Machine-learning estimates, not calculations

With ML-r2SCAN+rVV10, we obtain for a rhombohedral LaAlO3(10-14)/rhombohedral BiAlO3(11-20) stack a work of interfacial separation of 3.51 J m-2.
Calculations on R3m BaTiO3(11-20) on I-42d CuGaSe2(110) with ML-r2SCAN+rVV10 yield a work of interfacial separation of 1.09 J m-2.
Calculations on a cubic Fe(110)/tetragonal ScVO4(100) stack with ML-r2SCAN+rVV10 (remark: this method failed a lab check: work of separation) yield a work of interfacial separation of 1.43 J m-2.
With ML-r2SCAN+rVV10, we obtain for a cubic TiRe(100)/trigonal Ti3O(0001) stack a work of interfacial separation of 5.84 J m-2.
With ML-r2SCAN+rVV10, we obtain for an orthorhombic BaTiO3(100)/tetragonal Ba2ZnN2(001) stack a work of interfacial separation of 3.14 J m-2.
With ML-r2SCAN+rVV10, we obtain for a cubic SrMg(100)/cubic ZnTe(100) stack (remark: this method failed a lab check: work of separation) a work of interfacial separation of 1.5 J m-2.
Calculations on a tetragonal TiAl(110)/rhombohedral RbLuS2(0001) stack with ML-r2SCAN+rVV10 (remark: this method failed a lab check: work of separation) yield a work of interfacial separation of 0.29 J m-2.
Calculations on a monoclinic YTaO4(010)/monoclinic HfSe3(10-1) stack with ML-r2SCAN+rVV10 yield a work of interfacial separation of 0.67 J m-2.
With ML-r2SCAN+rVV10, we obtain for a cubic FeCo(110)/monoclinic Cu6Sn5(100) stack a work of interfacial separation of 2.85 J m-2.
Calculations on a cubic InTe(100)/cubic HoTe(100) stack with ML-r2SCAN+rVV10 yield a work of interfacial separation of 1.1 J m-2.
With ML-r2SCAN+rVV10, we obtain for a cubic TbHg(111)/cubic LaSn3(111) stack a work of interfacial separation of 1.82 J m-2.
With ML-r2SCAN+rVV10, we obtain for a cubic Ti3AlN(111)/rhombohedral GaGeTe(0001) stack (remark: this method failed a lab check: work of separation) a work of interfacial separation of 1.03 J m-2.
With ML-r2SCAN+rVV10, we obtain for a SiO2(101) (I-42d)/orthorhombic Rb2P3(001) stack a work of interfacial separation of 0.98 J m-2.
Calculations on a cubic Ir(110)/rhombohedral Sr2NI(10-11) stack with ML-r2SCAN+rVV10 (remark: this method failed a lab check: work of separation) yield a work of interfacial separation of 1.55 J m-2.
Calculations on a hexagonal NiAs(10-10)/hexagonal AlTi4N3(0001) stack with ML-r2SCAN+rVV10 yield a work of interfacial separation of 3.66 J m-2.
Calculations on a rhombohedral NaInS2(10-14)/tetragonal SrO2(001) stack with ML-r2SCAN+rVV10 yield a work of interfacial separation of 0.42 J m-2.
Calculations on a tetragonal CoSn2(101)/tetragonal MoSi2(101) stack with ML-r2SCAN+rVV10 yield a work of interfacial separation of 2.45 J m-2.
With ML-r2SCAN+rVV10, we obtain for Fd-3m Ti2C(100) on F-43m HfPdSn(100) (remark: this method failed a lab check: work of separation) a work of interfacial separation of 3.03 J m-2.
Calculations on MoB2(10−14) (rhombohedral MoB2 type) covered by Ba(110) with ML-r2SCAN+rVV10 (remark: this method has passed no lab check, and failed one on pairs that react) yield a work of separation (WoS) of 2.11 J m-2.
Calculations on P63/mmc PtSb(10-10) on Pnnm CrB4(100) with ML-r2SCAN+rVV10 yield a work of interfacial separation of 2.91 J m-2.
With ML-r2SCAN+rVV10, we obtain for P63/mmc AuSn(10-10) on C2/m Nb6C5(110) a work of interfacial separation of 2.42 J m-2.
With ML-r2SCAN+rVV10, we obtain for P-3m1 Mg3Sb2(0001) on R-3m Ge4As2Te7(0001) a work of interfacial separation of 0.37 J m-2.
With ML-r2SCAN+rVV10, we obtain for a cubic Ca3SnO(100)/orthorhombic NdBO3(101) stack a work of interfacial separation of 1.23 J m-2.
With ML-r2SCAN+rVV10, we obtain for a cubic PdCu3(110)/tetragonal Cu2ZnGeS4(110) stack (remark: this method failed a lab check: work of separation) a work of interfacial separation of 1.8 J m-2.